Surrogate-model predictions

the B2 ErMg (110)/body-centered tetragonal In (110) interface was studied in ML-estimated r2SCAN+rVV10, where its work of separation (WoS) equals 2 J m-2. Ca(111) on OsB2(110) (ruthenium diboride structure) was studied in ML-estimated r2SCAN+rVV10 (remark: this method has passed no lab check, and failed one on pairs that react), where its interfacial cleavage energy equals 2.68 J m-2. Within ML-estimated r2SCAN+rVV10, the cubic SrZrO3 (100)/spinel ZnCr2O4 (100) interface is found to have a work of separation (WoS) of 2.15 J m-2. the AlB2-type YSi2 (10-11)/tetragonal PrOCl (001) interface was studied in ML-estimated r2SCAN+rVV10 (remark: this method failed a lab check: work of separation), where its work of separation (WoS) equals 0.3 J m-2. Within ML-estimated r2SCAN+rVV10, Pnma Cr3C(001) on Fm-3m ThN(100) is found to have a work of separation (WoS) of 2.99 J m-2. Within ML-estimated r2SCAN+rVV10, I4/mmm Hf3Te2(001) on R-3m BaGeF6(10-10) (remark: this method failed a lab check: work of separation) is found to have a work of separation (WoS) of 0.21 J m-2. Within ML-estimated r2SCAN+rVV10, the Heusler Co2MnSn (111)/orthorhombic BaSiO3 (001) interface (remark: this method failed a lab check: work of separation) is found to have a work of separation (WoS) of 1.08 J m-2. the trigonal Ti3O (0001)/hexagonal TaB2 (0001) interface was studied in ML-estimated r2SCAN+rVV10, where its work of separation (WoS) equals 7.98 J m-2.